Estimates, from a fitted model

Table. ML-estimated band gap [eV].
HfNa4S4 = 3.20
Na0.75Li1.25H2SO5 = 7.36
Ni0.85V1.2Ta0.8Se4 = 0.20
KSbSe2S6 = 2.03
CsPbI0.62Br2.38 = 2.28
K15Gd2Si3Sb11 = 1.02
La3B(SO)3 = 2.66
DyGa0.04In2.96S6 = 1.30